Compound, Space group, Theory, ε(0)
Bi2FeInO6, P1, "ML-r2SCAN+U, with HSE06's ε∞", 34.4
Lu2MgPtO6, P21/c, ML-DFT-r2SCAN, 15.2
Mg8Zn3CdSe3S9, P4bm, ML-DFT-r2SCAN, 7.2
CsKNa2Li12Si4O16, I4/m, ML-DFT-r2SCAN, 8.8
CsPt2S3, R-3m, ML-DFT-r2SCAN, 9.8
CaLa7Ge2Te2S12, P-1, ML-r2SCAN and HSE06, 19.6
Na5Mn2GaF12, P-1, "ML-r2SCAN+U, with HSE06's ε∞", 9.5
YCrIrO6, P-31c, ML-r2SCAN+U and HSE06, 21.2
Na2HfCu2Sn2S16, Cc, ML-r2SCAN and r2SCAN+rVV10, 10.3
GaAlTa2O8, I-4, ML-PBEsol+U, 25.9
MgBeTe2, P-4m2, ML-r2SCAN and r2SCAN+rVV10, 8.1
Ca2CoAsO6, P21/c, ML-r2SCAN+U and HSE06, 19.4
La2OS2, P21/c, ML-DFT-r2SCAN, 19.0
Cs2NiP2Se6, P21/c, ML-r2SCAN+rVV10 and HSE06, 7.8
Ba3S4I2, C2/c, ML-r2SCAN and r2SCAN+rVV10, 9.4
TaV3CuBiO10, Pc, ML-r2SCAN+U and HSE06, 41.7